Surrogate-model predictions

Calculations on Na on Hf's site next to Si on Hf's site in HfO2 in Pca21 with ML-estimated HSE06 hybrid DFT yield a binding energy (positive if they attract) (between neutral defects) of 1.49 eV.

Calculations on N on Si's site next to interstitial Fe in diamond cubic Si in Fd-3m with surrogate HSE06 hybrid DFT yield a binding energy (positive if they attract) (between neutral defects) of 1.31 eV.